Estimated by a model fitted to DFT

When Ca on Ga's site next to Sr on Ga's site in wurtzite GaN (P63mc) is calculated with ML-estimated HSE06 hybrid DFT, the complex binding energy for (Ca_Ga-Sr_Ga)^-1 from Ca_Ga^-1 + Sr_Ga^0 (energy released on pairing) is 0.18 eV.
We ran ML-predicted r2SCAN meta-GGA on interstitial Ga diffusion in magnesium oxide (q = -1) and found that its migration barrier is 0.92 eV.
When the complex formed by B replacing C and Sr replacing Si in zinc-blende silicon carbide is calculated with estimated HSE06 hybrid DFT, the complex binding energy for neutral defects (energy released on pairing) is 1.92 eV.
When interstitial Be next to interstitial N in diamond cubic Si (Fd-3m) is calculated with ML-predicted HSE06 hybrid DFT, the complex binding energy for n-type limit, E_F = E_c (energy released on pairing) is 1.68 eV.